Machine-learning estimates, not calculations

estimated r²SCAN predicts that Ga diffusing interstitially in AlAs (aluminum arsenide) [F-43m] (zinc-blende, net charge 0) has a migration barrier of 1.28 eV.

ML-estimated r²SCAN gives B diffusing interstitially in HfO2 (hafnium oxide) [P2_1/c] (monoclinic, singly positive) a migration barrier of 1.27 eV.

ML-HSE06 gives Sr diffusing interstitially in YOF (yttrium oxyfluoride) [R-3m] (rhombohedral, doubly positive) a migration barrier of 1.92 eV.

ML-estimated r²SCAN predicts that Vac_B-mediated Be_B diffusion in BAs (boron arsenide) [F-43m] (zinc-blende, doubly negative) has a migration barrier of 3.36 eV.

ML-estimated r²SCAN gives Ta diffusing interstitially in ZnTe (zinc telluride) [F-43m] (zinc-blende, doubly positive) a migration barrier of 1.45 eV.

ML-r²SCAN predicts that Vac_Mg-mediated Ba_Mg diffusion in MgO (magnesium oxide) [Fm-3m] (rock-salt, doubly negative) has a migration barrier of 2.79 eV.

ML-r²SCAN predicts that Vac_Ge-mediated Au_Ge diffusion in Ge (germanium) [Fd-3m] (diamond-cubic, singly negative) has a migration barrier of 1.16 eV.

ML-estimated HSE06 gives Bi diffusing interstitially in WSe2 (tungsten diselenide) [P6_3/mmc] (bulk 2H, triply positive) a migration barrier of 1.77 eV.

surrogate r²SCAN predicts that Si migration by the vacancy mechanism in ZrO2 [P42/nmc] (tetragonal, on Zr's site, paired with a vacancy of Zr, charge -4) has a migration barrier of 3.38 eV.

surrogate r²SCAN predicts that Co diffusing interstitially in SiC (silicon carbide) [P6_3mc] (4H, singly negative) has a migration barrier of 1.92 eV.

ML-HSE06 gives Re diffusing interstitially in LiTaO3 (lithium tantalate) [R3c] (rhombohedral, doubly positive) a migration barrier of 2.03 eV.

ML-estimated r²SCAN predicts that P diffusing interstitially in Al2O3 (alumina) [R-3c] (corundum, singly positive) has a migration barrier of 1.84 eV.